Estimates for ideal, clean interfaces

At the ML-r²SCAN+rVV10 level, Fm-3m MgO(100) on P63/mmc InSe(0001) shows a work per unit area to separate the interface into two free surfaces of 0.29 J m-2. At the ML-r²SCAN+rVV10 level, Pa(110)/Mo$_2$N(100) shows a work per unit area to separate the interface into two free surfaces of 4.14 J m-2. At the ML-r²SCAN+rVV10 level, Y$_4$C$_5$(010)/PdTe(10$\bar{1}$0) shows a work per unit area to separate the interface into two free surfaces of 1.94 J m-2. According to ML-r²SCAN+rVV10, Fm-3m Al(100) on P4/nmm LaSF(101) (remark: this method failed a lab check: work of separation) has a work per unit area to separate the interface into two free surfaces of 0.86 J m-2. At the ML-r²SCAN+rVV10 level, NiAl(110)/V$_8$N(100) shows a work per unit area to separate the interface into two free surfaces of 4.28 J m-2. At the ML-r²SCAN+rVV10 level, ScB$_2$(10$\bar{1}$1)/TiSi$_2$(021) (Cmcm) shows a work per unit area to separate the interface into two free surfaces of 2.8 J m-2. According to ML-r²SCAN+rVV10, Fe$_3$Al(110)/InP(110) (remark: this method failed a lab check: work of separation) has a work per unit area to separate the interface into two free surfaces of 2.33 J m-2. According to ML-r²SCAN+rVV10, SrHg(100)/cubic LaAlO$_3$(110) (remark: this method failed a lab check: work of separation) has a work per unit area to separate the interface into two free surfaces of 1.16 J m-2.